{"formula": "La3Sc8NiSn11", "sg": "No. 99", "xc": "ML-r2SCAN meta-GGA", "phonon-limited resistivity at 300 K [μΩ cm]": 55}
{"formula": "CoNi2Au", "sg": "No. 123", "xc": "ML-r2SCAN meta-GGA", "bulk modulus [GPa]": 192}